Surrogate-model predictions

Within ML-estimated r²SCAN+rVV10, the LaNi2(111)/LuRh2(111) interface is found to have a W_sep of 3.8 J/m2.
the Ag2BaSnSe4(001)/CaGeN2(110) interface was studied in ML-estimated r²SCAN+rVV10, where its W_sep equals 0.7 J/m2.
Within ML-estimated r²SCAN+rVV10, the silver(110)/calcium pyrotantalate (110) interface (remark: this method failed a lab check: work of separation) is found to have a W_sep of 0.5 J/m2.
Within ML-estimated r²SCAN+rVV10, a film of magnesium(0001) on lanthanum aluminate (10−14) (remark: this method failed a lab check: a work of adhesion's change between two substrates) is found to have a W_sep of 1 J/m2.